* interface of ZnCdSe (Zn content 43.75%) with InAlAs (In content 50%), pseudomorphic on InP(110): ML-HSE06 with spin–orbit coupling (remark: this method failed a lab check) valence band step from In$_{0.5}$Al$_{0.5}$As to Zn$_{0.4375}$Cd$_{0.5625}$Se -0.65 eV
* interface of In$_{0.1875}$Al$_{0.8125}$As$_{0.625}$P$_{0.375}$ with In$_{0.5}$Al$_{0.5}$As$_{0.875}$Sb$_{0.125}$, pseudomorphic on GaSb(001): ML-HSE06 with spin–orbit coupling (remark: this method failed a lab check) valence band step from In$_{0.5}$Al$_{0.5}$As$_{0.875}$Sb$_{0.125}$ to In$_{0.1875}$Al$_{0.8125}$As$_{0.625}$P$_{0.375}$ -0.18 eV
* interface of SiGe (Ge content 50%) with SiGe (Ge content 68.75%), pseudomorphic on GaAs(001): ML-HSE06 with spin–orbit coupling (remark: this method failed a lab check) valence band step from Si$_{0.3125}$Ge$_{0.6875}$ to Si$_{0.5}$Ge$_{0.5}$ -0.11 eV
* interface of In$_{0.375}$Ga$_{0.625}$As$_{0.0625}$Sb$_{0.9375}$ with InAsP (P content 43.75%), pseudomorphic on InP(001): ML-HSE06 with spin–orbit coupling (remark: this method failed a lab check) valence band step from InAs$_{0.5625}$P$_{0.4375}$ to In$_{0.375}$Ga$_{0.625}$As$_{0.0625}$Sb$_{0.9375}$ 1.04 eV
* interface of CdSTe (Te content 25%) with InSb, pseudomorphic on AlSb(001): ML-HSE06 with spin–orbit coupling (remark: this method failed a lab check) valence band step from InSb to CdS$_{0.75}$Te$_{0.25}$ -1.48 eV
* interface of In$_{0.9375}$Al$_{0.0625}$As$_{0.875}$Sb$_{0.125}$ with GaAsSb (Sb content 75%), pseudomorphic on GaSb(001): ML-HSE06 with spin–orbit coupling (remark: this method failed a lab check) valence band step from GaAs$_{0.25}$Sb$_{0.75}$ to In$_{0.9375}$Al$_{0.0625}$As$_{0.875}$Sb$_{0.125}$ -0.42 eV
* Cd0.0625Mg0.9375Se0.9375Te0.0625/Al0.625Ga0.375As0.125Sb0.875 on InAs(110): ML-HSE06 with spin–orbit coupling (remark: this method failed a lab check) valence band step from Al$_{0.625}$Ga$_{0.375}$As$_{0.125}$Sb$_{0.875}$ to Cd$_{0.0625}$Mg$_{0.9375}$Se$_{0.9375}$Te$_{0.0625}$ -1.98 eV
* interface of InAsP (P content 37.5%) with ZnCdSe (Zn content 87.5%), pseudomorphic on GaAs(110): ML-HSE06 with spin–orbit coupling (remark: this method failed a lab check) valence band step from Zn$_{0.875}$Cd$_{0.125}$Se to InAs$_{0.625}$P$_{0.375}$ 1.06 eV
* interface of Zn$_{0.5625}$Mg$_{0.4375}$S$_{0.8125}$Te$_{0.1875}$ with GaAs, pseudomorphic on In$_{0.25}$Ga$_{0.75}$As(001): ML-HSE06 with spin–orbit coupling (remark: this method failed a lab check) valence band step from GaAs to Zn$_{0.5625}$Mg$_{0.4375}$S$_{0.8125}$Te$_{0.1875}$ -1.14 eV
* interface of Ge with In$_{0.1875}$Al$_{0.625}$Ga$_{0.1875}$As, pseudomorphic on Ge(001): ML-HSE06 with spin–orbit coupling (remark: this method failed a lab check) valence band step from In$_{0.1875}$Al$_{0.625}$Ga$_{0.1875}$As to Ge 0.88 eV
* In0.75Ga0.25P/Al0.75Ga0.25As0.5625Sb0.4375 on InP(001): ML-HSE06 with spin–orbit coupling (remark: this method failed a lab check) valence band step from Al$_{0.75}$Ga$_{0.25}$As$_{0.5625}$Sb$_{0.4375}$ to In$_{0.75}$Ga$_{0.25}$P -0.40 eV
* interface of InAsP (P content 25%) with GaAs, pseudomorphic on InP(001): ML-HSE06 with spin–orbit coupling (remark: this method failed a lab check) valence band step from GaAs to InAs$_{0.75}$P$_{0.25}$ -0.14 eV